A fitted model's guesses for materials that may not exist (not first-principles results):

At the ML-r2SCAN with HSE06 band edges level, a Sb-site vacancy (V_Sb) in Mg₅SrSb₄ (space group I4̄) (in the growth that favours it most) (remark: further charges may be stable) shows a defect formation energy of the 0 charge state for EF at the valence band edge of 2.0 eV.

According to ML-r2SCAN, Mn₅PtS₈ (space group F4̄3m) has an RMS Fermi velocity of 2.5 ×10⁵ m/s.